Properties predicted by machine learning for real and hypothetical materials

ML-r²SCAN+rVV10 with HSE06 band edges run on TlBiTe2 (0001) on ScAl3N4 (010) [wurtzite (11-20)] finished: valence band lineup (TlBiTe2 measured from ScAl3N4) = 1.79 eV
ML-r²SCAN with HSE06 band edges run on Mo2B on β-Ga2O3(100) (remark: this method failed a lab check) finished: Schottky barrier to the conduction band = 0.34 eV
ML-r²SCAN+rVV10 with HSE06 band edges run on film of Au (110) on NaCl (100) (remark: this method failed a lab check) finished: Schottky barrier to the conduction band = 3.10 eV
ML-r²SCAN+rVV10 run on a-Ga10Ge62Sb9Se19 (at.%) (remark: a learned potential made the glass) finished: tensile modulus = 62 GPa
ML-r²SCAN+rVV10 run on Bi (0001)/Sr-terminated SrHfO3 (010) (orthorhombic perovskite type) interface (remark: this method failed a lab check) finished: work of separation (WoS) = 0.36 J/m2
ML-r²SCAN+rVV10 run on K2MgPo2 (No. 71) finished: hole effective mass = 1.08 m0
ML-DFT (r2SCAN) run on Pa-Ru-Co compound Pa8Ru3Co (No. 8) finished: bare plasma frequency ωpl = 2.06 eV
ML-DFT (r2SCAN) run on Cr-Ni-Sc compound Cr2NiSc (No. 44) finished: bulk modulus B0 = 103 GPa
ML-r²SCAN+U run on BN2O3F3 (P21/c) (remark: without LO-TO splitting) finished: highest optical phonon frequency at Γ = 1978 1/cm
ML-r²SCAN+rVV10 run on a-In2O3–Al2O3 (59 mol% In2O3, 41 mol% Al2O3) (remark: a learned potential made the glass) finished: formation energy per atom (E_form) = -2.36 eV/atom
ML-DFT (r2SCAN) run on YTc5Si (yttrium technetium silicide) (No. 38), silicon–yttrium anti-site defect pair, charge: 0 finished: total energy change on exchanging the positions of two nearby atoms = 2.19 eV
ML-hybrid DFT (HSE06) run on Li7ScZr2N6 (lithium scandium zirconium nitride) (No. 9) finished: predicted energy gap = 3.32 eV
ML-DFT (r2SCAN) run on LiZn2Ge (lithium zinc germanide) (No. 216) finished: G = 16.9 GPa
ML-DFT (r2SCAN) run on Mn solute in W at 550 K finished: intergranular segregation free energy = -0.66 eV
ML-DFT (r2SCAN) run on a-La2O3–Ta2O5–Al2O3 (49 mol% La2O3, 28 mol% Ta2O5, 23 mol% Al2O3) (remark: a learned potential made the glass) finished: formation energy per atom (ΔEf) = -3.38 eV/atom
ML-HSE06 on a learned potential's paths run on LiInO2 (lithium indium oxide) (No. 166), migration of the Li interstitial, ion charge: 1, path: the easiest finished: migration energy barrier = 0.34 eV
ML-DFT (r2SCAN) run on K2SiO3 (No. 14) (remark: without LO-TO splitting) finished: highest optical phonon frequency at Γ = 1053 1/cm
ML-HSE06 + SOC run on Cd0.375Mg0.625S0.125Te0.875/Cd0.5Hg0.5Te heterojunction, pseudomorphic on Zn0.0625Mg0.9375Te(001) (remark: this method failed a lab check) finished: conduction band lineup (Hg0.5Cd0.5Te measured from Cd0.375Mg0.625S0.125Te0.875) = -1.02 eV
ML-DD-RSH-CAM run on BaMgO2 (barium magnesium oxide) (No. 63), substitutional Al on the Mg site (remark: further charges may be stable) finished: transition level ε(1+/0) measured from the VBM = 6.08 eV
ML-DFT (r2SCAN) run on NaVO3 (R-3) finished: average LTC at room temperature excluding isotope scattering, from r2SCAN Boltzmann transport calculations = 4.4 W/m-K
ML-r²SCAN+rVV10 run on Ag2PbHgS4 (silver lead mercury sulfide) (No. 82), (1 2 1) slab finished: surface energy = 0.44 J/m2
ML-DFT (r2SCAN) run on AgSe2 (silver selenide) (No. 38), (0 1 0) slab finished: r²SCAN adsorption energy of N = 2.28 eV
ML-r²SCAN with HSE06 band edges run on Cu2MgSiSeS3 (No. 8), substitutional N on the S site (remark: further charges may be stable) finished: transition level ε(0/1−) measured from the VBM = 0.73 eV
ML-DFT (r2SCAN) run on amorphous La70Nb30 oxide (remark: a learned potential made the glass) finished: low-frequency dielectric constant = 24.4